ML-r2SCAN predicts that triclinic KLi₂O₉P₃ (P1̄) has an electronic permittivity of 2.30.
ML-HSE06, on the structure from r2SCAN gives triclinic Ca₃Co₂Ni₃O₈ (P1̄) an electronic permittivity of 4.40.
ML-r2SCAN predicts that Na2Ca2(HfO3)3 (P3) has an electronic permittivity of 3.67.
ML-r2SCAN predicts that CaMgB2O5 (P-3m1) has an electronic permittivity by r2SCAN of 2.83.
ML-HSE06 predicts that rhombohedral Br₁₂CoTb₇ (R3̄) has an electronic permittivity of 6.22.
ML-r2SCAN predicts that monoclinic AsNa₃O₈VY (C2/c) has an electronic permittivity by r2SCAN of 3.22.
ML-r2SCANh gives monoclinic AgO₈S₂Y (C2/m) an electronic permittivity of 2.65.
ML-r2SCAN+U and HSE06 gives rhombohedral AlCaO₆PbTa (R3) an electronic permittivity of 4.60.
ML-r2SCAN+U and HSE06 predicts that monoclinic CaO₈P₂Tc (C2/m) has an electronic permittivity of 3.26.
ML-r2SCAN gives tetragonal GaHf₂NbO₈ (I4̄2m) an electronic permittivity by r2SCAN of 5.11.
ML-HSE06 predicts that monoclinic NpRb₂Se₆U (P2₁) has an electronic permittivity of 7.25.
ML-r2SCAN gives HgS (P3221) an electronic permittivity by r2SCAN of 7.41.
ML-HSE06 predicts that monoclinic AlH₂MoO₄ (P2₁) has an electronic permittivity of 3.93.
ML-r2SCAN+U and HSE06 predicts that triclinic AlF₈FeK₂ (P1) has an electronic permittivity of 2.02.
ML-HSE06 gives triclinic LuN₃W (P1̄) an electronic permittivity of 6.56.
ML-r2SCAN and r2SCAN+rVV10 predicts that cubic Ag₃TaTe₄ (P4̄3m) has an electronic permittivity of 6.78.